* BiV2Se2 (2L): ML-r2SCAN+rVV10 (remark: this method failed a lab check) work of separation 0.392 J/m²
* Fm-3m RbH(100) on F-43m BeS(100): ML-r2SCAN+rVV10 with HSE06 band edges valence offset (film less substrate) 0.07 eV
* interface of β-Al1.25In0.5Ga0.25O3 with β-(Al0.75In0.25)2O3 (substrate: β-Al1.5Ga0.5O3(010)): an ML model of a dielectric-dependent hybrid + spin-orbit coupling (remark: this method failed a lab check) electron barrier from the first layer into the second 0.47 eV
* Y3Al5O12 [P-4], vacant oxygen site: ML-r2SCAN with HSE06 band edges (remark: further charges may be stable) transition level above valence band (+1/0) 3.96 eV
* amorphous Fe79B17P4: ML-DFT (r2SCAN) (remark: a learned potential made the glass) formation energy 0.00 eV/atom
* LuAM (Lu4Al2O9): ML-DFT (r2SCAN) electronic permittivity by r2SCAN 3.46
* HfTi2Al [Cmcm], (001) slab: ML-DFT (r2SCAN) work function 4.26 eV
* YCdHfNpS7 [Imma]: ML-hybrid DFT (HSE06) predicted band gap 1.45 eV
* Cu3Au(111)/β-silicon nitride-type Si3N4(0001) interface: ML-r2SCAN+rVV10 (remark: this method failed a lab check) work of separation 1.56 J/m²
* SrCo2Au [P63/mmc], (0001) slab: ML-DFT (r2SCAN) surface energy 0.85 J/m2
* amorphous SiO2/HfO2 with an oxide layer of 75% Y and 25% Pr: ML-DFT (r2SCAN) (remark: a learned potential made the glass; this method failed a lab check; the HfO2 is largely crystalline) threshold shift -0.457 V
* hexagonal MoTe2(0001) covered by body-centered tetragonal In(101): ML-r2SCAN+rVV10 (remark: this method failed a lab check) work of separation 0.44 J/m²
* Ca2TiO4 [P21/c], (100) slab, from the bulk band edges: ML-r2SCAN+U ionization potential 5.50 eV
* RuAl(110)/Ti-terminated Ti5Si3(10−11) interface: ML-r2SCAN+rVV10 (remark: this method failed a lab check) work of separation 4.04 J/m²
* GeTeSe4 [P21/c], (10-1) slab: ML-r2SCAN+rVV10 ionization potential 5.67 eV
* Mg8Ga23Ge7Pt29 [P-3m1]: ML-DFT (r2SCAN) predicted band gap 0.00 eV
* ZrZn2P2O8F2 [P-1]: ML-DFT (r2SCAN) electronic permittivity 3.02
* Sc2In12Mg2BN [P4mm]: ML-DFT (r2SCAN) bulk modulus 57 GPa
* Bi2SnS4 [R-3m], (0001) surface: ML-RPBE adsorption energy of O by RPBE 2.20 eV
* Ba3Sn2Ge3S10 [C2]: ML-DFT (r2SCAN) electron effective mass 0.94 m_e
* aluminum magnesium tantalum oxide glass (Mg/(Al+Mg+Ta) = 0.32, Ta/(Al+Mg+Ta) = 0.17): ML-DFT (r2SCAN) (remark: a learned potential made the glass) predicted gap with tail states 4.03 eV
* zinc-blende AlSb(110) covered by tetragonal InGaAs2(100) [zincblende (110)]: ML-r2SCAN+rVV10 (remark: this method failed a lab check) work of separation 1.39 J/m²
* AuCoRh2Ga4 [Pm]: ML-DFT (r2SCAN) shear modulus 51 GPa
* Ca3Al3TaSi2O14 [P321]: ML-DFT (r2SCAN) predicted band gap 5.17 eV